Values estimated by a neural network for known or invented materials:

compound  symmetry  case  method  remark  result
triclinic TlPTeO5  No. 2  Cl_i center  an ML model of the study of a defect (r2SCAN, against HSE06's band edges, with one trapped carrier's self-interaction removed)  further charges may be stable  E_f(defect) at EF = (EV + EC)/2 for the most favorable chemical potentials 1.59 eV
tetragonal SnHf3O8  No. 121  In_Sn center, Δμ at the growth limit of lowest defect ΔHf  ML-r2SCAN with HSE06 band edges  further charges may be stable  formation energy with the Fermi level at midgap -0.27 eV
cubic Ga7In21Li2Te42O2  No. 206  V_Ga center, Δμ at the growth limit of lowest defect ΔHf  ML-r2SCAN with HSE06 band edges  further charges may be stable  formation energy with the Fermi level at midgap 1.57 eV
orthorhombic Sc2BaSe4  No. 70  O_Se center, Δμ at the growth limit of lowest defect ΔHf  ML-r2SCAN+rVV10 with HSE06 band edges  further charges may be stable  formation energy with the Fermi level at midgap 1.10 eV
AgGeSbO5  C2/c  Sr on Ag's site, in the growth that favours it most  ML-r2SCAN with HSE06 band edges  further charges may be stable  formation energy with the Fermi level at midgap 0.09 eV
SiSeS  P21/c  P on Si's site  an ML model of the study of a defect (r2SCAN+rVV10, against HSE06's band edges)  further charges may be stable  E_f(defect) at EF = (EV + EC)/2 for the most favorable chemical potentials 0.97 eV
AlN  F-43m  Si on Al's site  an ML model of the study of a defect (r2SCAN, against HSE06's band edges)  further charges may be stable  E_f(defect) at EF = (EV + EC)/2 for the most favorable chemical potentials -1.01 eV
monoclinic Ti4Lu2O11  No. 15  Zr_Lu center, Δμ at the growth limit of lowest defect ΔHf  ML-r2SCAN with HSE06 band edges  further charges may be stable  formation energy with the Fermi level at midgap -1.34 eV
tetragonal PbTiO4  No. 109  V_Pb center, Δμ at the growth limit of lowest defect ΔHf  ML-r2SCAN with HSE06 band edges  further charges may be stable  formation energy with the Fermi level at midgap 4.74 eV
Sn2SeI2  R-3m  interstitial H  an ML model of the study of a defect (r2SCAN+rVV10, against HSE06's band edges)  further charges may be stable  E_f(defect) at EF = (EV + EC)/2 for the most favorable chemical potentials 1.45 eV
TiGeTe6  C2/m  Sb on Te's site, in the growth that favours it most  ML-r2SCAN+rVV10 with HSE06 band edges  further charges may be stable  formation energy with the Fermi level at midgap 0.50 eV
monoclinic Mo5Bi14O36  No. 5  H_i center, Δμ at the growth limit of lowest defect ΔHf  ML-r2SCAN with HSE06 band edges  further charges may be stable  formation energy with the Fermi level at midgap 0.16 eV
rhombohedral ordered Cd0.8Zn0.2Te  No. 160  In_Cd center  an ML model of the study of a defect (r2SCAN+rVV10, against HSE06's band edges, with one trapped carrier's self-interaction removed)  further charges may be stable  E_f(defect) at EF = (EV + EC)/2 for the most favorable chemical potentials -0.01 eV
rhombohedral ordered InAs0.5P0.5  No. 160  V_As center, Δμ at the growth limit of lowest defect ΔHf  ML-r2SCAN+rVV10 with HSE06 band edges  further charges may be stable  formation energy with the Fermi level at midgap 1.89 eV
orthorhombic ordered Mg0.25Cd0.75Te  No. 38  In_Cd center, Δμ at the growth limit of lowest defect ΔHf  ML-r2SCAN+rVV10 with HSE06 band edges  further charges may be stable  formation energy with the Fermi level at midgap 0.03 eV
tetragonal Cu3PS4  No. 121  S_i center, Δμ at the growth limit of lowest defect ΔHf  ML-r2SCAN with HSE06 band edges  further charges may be stable  formation energy with the Fermi level at midgap 2.65 eV